# Machine-learning estimates for materials that may not exist (not first-principles results)

With ML-HSE06 hybrid DFT, we obtain for Sc$_3$Te$_2$Se$_2$ in C2/m, No. 12 an estimated bandgap energy of 0.00 eV.
With ML-r2SCAN+rVV10, we obtain for aluminum arsenide (110) on top of cesium hexachloroplatinate (110) (remark: this method failed a lab check) a work of separation W$_{sep}$ of 0.43 J m⁻².
Calculations on IrGa$_5$Ge$_3$O$_{15}$ in P2$_1$/m, No. 11 (carriers: both) with ML-HSE06 with spin-orbit coupling where it matters, averaged at 300 K, over all directions yield a ⟨m$_h$*⟩ (HSE06) of 5.5 m_0.
With ML-r2SCAN with HSE06's shift, we obtain for Hf$_{0.56}$Zr$_{0.25}$La$_{0.19}$O$_x$N$_y$ glass (N/(N+O) = 0.15) (remark: a learned potential made the glass; this method failed a lab check) an estimated band gap energy by the Tauc method of 3.95 eV.
Calculations on Nb3S4 in P-1 with ML-r2SCAN meta-GGA yield a rigidity modulus of 64 GPa.
Calculations on MnGeTeO$_6$ in P2$_1$/c, No. 14 with ML-r2SCAN+U yield an enthalpy of formation of -1.65 eV/atom.
With ML-r2SCAN meta-GGA, we obtain for VMnF$_4$ in P2$_1$/c, No. 14 (evaluated at temperature T = 300 K) a κ$_L$ (isotopically pure) of 7.0 W m-1 K-1.
With ML-HSE06 with spin–orbit coupling, we obtain for the junction between In$_{0.375}$Al$_{0.1875}$Ga$_{0.4375}$As and InAlAs (56.25% In) on a (001) Si substrate (remark: this method failed a lab check) a CBM of In$_{0.5625}$Al$_{0.4375}$As relative to In$_{0.375}$Al$_{0.1875}$Ga$_{0.4375}$As of 0.03 eV.
With ML-r2SCAN on a learned potential's paths, we obtain for vacancy-mediated germanium self-diffusion in Ge$_2$Pd in I4/mmm, No. 139 (path: the easiest) a diffusion barrier of 0.29 eV.
Calculations on a (001) slab of In$_4$KAs$_3$Te$_2$ in P$\bar{4}$m2, No. 115 with ML-r2SCAN meta-GGA yield a valence band maximum below the vacuum level of 2.31 eV.
Calculations on As on O's site in As2O3 in P21/c with an ML model of the study of a defect (r2SCAN+rVV10, against HSE06's band edges) (remark: further charges may be stable) yield a defect formation enthalpy at mid-gap E$_F$ under the growth conditions most favourable to the defect of 2.42 eV.
Calculations on amorphous Zr87P9Co4 oxide with ML-r2SCAN with HSE06's shift (remark: a learned potential made the glass; this method failed a lab check) yield an estimated band gap energy by the Tauc method of 4.94 eV.
Calculations on the point defect Cl$_{O}$ in C$_6$H$_4$N$_4$O$_3$Zn in P2$_1$/c, No. 14 with ML-DD-RSH-CAM (remark: further charges may be stable) yield a donor level (+/0) above E$_v$ of 2.42 eV.
Calculations on argon(110) grown on indium arsenide (111)A with ML-r2SCAN+rVV10 with HSE06 band edges yield a VBM of Ar relative to InAs of -6.39 eV.
With ML-r2SCAN+rVV10, we obtain for a (31$\bar{1}$) slab of Zn$_3$TeSe$_2$ in Cc, No. 9 a surface energy per unit area of 0.52 J m⁻².
Calculations on Zr(0001) on Si2N2O(110) (sinoite structure) with ML-r2SCAN+rVV10 (remark: this method failed a lab check) yield a work of separation W$_{sep}$ of 2.85 J m⁻².